Estimates, from a fitted model

# ML-estimated band gap energy [eV]; ML-estimated volume per atom [Å³ per atom]; ML-estimated enthalpy of formation ΔH_f [eV/atom]
Y2S0.25Te0.75O2: 2.33 18.57 -3.34
LiSb(IO$_{3}$)$_{4}$: 3.89 14.85 -0.69
K$_{0.9}$Na$_{0.1}$ScSe$_{2}$O$_{6}$: 5.25 15.77 -1.97
CsCaAs: 1.60 36.1 -1.01
Ag$_{0.05}$Cu$_{0.45}$GePb$_{1.75}$S$_{4}$: 1.57 23.6 -0.49
TlSc(SO$_{3}$)$_{2}$: 4.67 15.71 -1.98
CeAuO$_{3}$: 2.14 14.29 -2.17
CuGa0.6Cr0.4O2: 2.86 11.12 -1.66
Ge$_{0.75}$Sn$_{0.25}$Se: 0.99 24.2 -0.33
Rb4EuBr6: 3.41 39.7 -2.11
Zn$_{0.89}$Cd$_{0.11}$O: 2.92 12.44 -1.74
Na$_{8}$SiO$_{6}$ (Pmn2$_{1}$): 4.05 13.54 -2.02
Bi(LiTe)$_{3}$: 0.83 27.0 -0.76
CsYZnS$_{3}$ (Cmcm): 3.34 26.7 -1.80
SrPdO$_{3}$ (Pbam): 1.36 12.31 -1.67
Na$_{0.1}$Li$_{2.9}$SeH (Pm$\bar{3}$m): 4.19 12.93 -1.00
Cu0.98Co0.02TaN2: 1.61 12.31 -0.65
Sr$_{2}$La$_{2}$Sn$_{2}$S$_{9}$: 2.12 24.1 -1.71
Tl$_{2}$Cd(SeO$_{3}$)$_{2}$: 3.89 17.06 -1.01
ScCu$_{0.105}$Ag$_{1.645}$Sb$_{5.75}$Se$_{11}$: 0.82 25.9 -0.43
LiCs$_{2}$YF$_{6}$: 10.36 17.62 -3.64
AlP0.1N0.9: 4.92 11.23 -1.51
Ge$_{2}$Br$_{2}$O: 2.85 25.9 -0.89
Sr3ZnBBrO5: 4.78 16.07 -2.85